Compound, Functional, Remark, Separation work [J/m^2]
Bi(0001) (R-3m)/BAs(110) (F-43m), ML-r2SCAN+rVV10, this method failed a lab check, 0.46
InP(110) (F-43m)/PtO2(110) (Pnnm), ML-r2SCAN+rVV10, this method failed a lab check, 2.40
Th(110) (Fm-3m)/MgB2(10-11) (P6/mmm), ML-r2SCAN+rVV10, this method failed a lab check, 2.45
"SnF4(001) (I4/mmm)/TaN(10-11) (P-6m2), lattice match 4", ML-r2SCAN+rVV10, this method failed a lab check, 3.49
LiH(100) (Fm-3m)/GaAs(110) (F-43m), ML-r2SCAN+rVV10, this method failed a lab check, 0.37
MnPt(001) (P4/mmm)/NaInS2(10-14) (R-3m), ML-r2SCAN+rVV10, this method failed a lab check, 1.53
HfS2(0001) (P-3m1)/SrMg(110) (Pm-3m), ML-r2SCAN+rVV10, this method failed a lab check, 1.30
Sm(0001) (P6_3/mmc)/TaS2(0001) (P6_3/mmc), ML-r2SCAN+rVV10, this method failed a lab check, 3.19
TiB(101) (Pnma)/PrBr3(11-20) (P6_3/m), ML-r2SCAN+rVV10, this method failed a lab check, 0.78
Fm-3m Rh(100) on R-3m B6P(01-12), ML-r2SCAN+rVV10, this method failed a lab check, 4.36
CdSe(110) (F-43m)/CuAl2(101) (I4/mcm), ML-r2SCAN+rVV10, this method failed a lab check, 1.09
SiO2(110) (I-42d)/BiGaO3(100) (Pcca), ML-r2SCAN+rVV10, this method failed a lab check, 2.17